Estimates for ideal, clean interfaces

ML-r²SCAN+rVV10 gives R-3m Al4C3(0001) on P3121 BaZnO2(0001) a work of separation W_sep of 1.23 J/m2.

ML-r²SCAN+rVV10 predicts that a film of Pd13Te3(100) [Fd-3m] on Mo2N(001) [I41/amd] has a work of separation W_sep of 3.04 J/m2.

ML-r²SCAN+rVV10 gives a film of Ru(0001) [P63/mmc] on LaCu2(0001) [P6/mmm] a work of separation W_sep of 3.64 J/m2.

ML-r²SCAN+rVV10 gives a film of LaGaO3(100) [Pnma] on Sb2S3(100) [Pnma] a work of separation W_sep of 0.45 J/m2.

ML-r²SCAN+rVV10 predicts that a film of Ag3Sn(100) [Pmmn] on Sr2PdO3(001) [Immm] (remark: this method failed a lab check: work of separation) has a work of separation W_sep of 0.73 J/m2.

ML-r²SCAN+rVV10 predicts that a film of Pb3O4(110) [Pbam] on BaF2(110) [Fm-3m] has a work of separation W_sep of 0.38 J/m2.

ML-r²SCAN+rVV10 gives a film of Ni3Sn4(100) [C2/m] on Pd3Sn(100) [Pm-3m] a work of separation W_sep of 3.27 J/m2.

ML-r²SCAN+rVV10 predicts that a film of NbRh3(100) [Pm-3m] on TiTc(100) [Pm-3m] has a work of separation W_sep of 4.97 J/m2.